Machine-learning estimates, not calculations

We ran ML-HSE06 on a nearest-neighbor pair of a tantalum atom occupying a hafnium site and lutetium replacing a hafnium atom in polar orthorhombic HfO2 (remark: shallow levels aren't counted) and found that its transition level for -1/-2 relative to the VBM is 5.35 eV.

We ran ML-estimated HSE06 on the B_Si-Sb_C pair in 4H-SiC and found that its binding energy (positive if they attract) (B_Si(0) + Sb_C(+2) → B_Si–Sb_C(+2)) is 2.38 eV.